Estimates for ideal, clean interfaces

{"formula": "I4/mmm TiGa3(101) on Pm-3n Mo3Ge(110)", "xc": "estimated r²SCAN+rVV10", "separation work [J m⁻²]": 4.3}
{"formula": "Cu2CdSiS4(110)/ZnFe2O4(111) interface", "xc": "estimated r²SCAN+rVV10", "separation work [J m⁻²]": 1}
{"formula": "Ag2BaSnS4(100)/TlInSe2(100) interface", "xc": "estimated r²SCAN+rVV10", "separation work [J m⁻²]": 0.7}
{"formula": "InGaO3(11-20)/LiAlSi(100) interface", "xc": "estimated r²SCAN+rVV10", "separation work [J m⁻²]": 2.9}
{"formula": "Pm-3m HoTl(100) on P4/mmm MnIr(110)", "xc": "estimated r²SCAN+rVV10", "separation work [J m⁻²]": 3.8}
{"formula": "Fm-3m MgO(100) on C2/m In2Si2O7(010)", "xc": "estimated r²SCAN+rVV10", "separation work [J m⁻²]": 1.3}
{"formula": "Pr(0001)/AgInO2(11-20) interface", "xc": "estimated r²SCAN+rVV10", "remark": "this method failed a lab check: work of separation", "separation work [J m⁻²]": 2.8}
{"formula": "I4/mmm Ca4Sb2O(001) on P42/mnm MgTa2O6(100)", "xc": "estimated r²SCAN+rVV10", "separation work [J m⁻²]": 0.9}
{"formula": "LuRh2(110)/LaZn(100) interface", "xc": "estimated r²SCAN+rVV10", "separation work [J m⁻²]": 3.7}
{"formula": "P6/mmm SrPd5(0001) on P63/mmc Nb2GaC(0001)", "xc": "estimated r²SCAN+rVV10", "separation work [J m⁻²]": 5.3}
{"formula": "Fd-3m Bi2Ru2O7(111) on Fm-3m LiCl(100)", "xc": "estimated r²SCAN+rVV10", "remark": "this method failed a lab check: work of separation", "separation work [J m⁻²]": 0.4}
{"formula": "LaOCl(001)/InGaO3(0001) interface", "xc": "estimated r²SCAN+rVV10", "separation work [J m⁻²]": 0.3}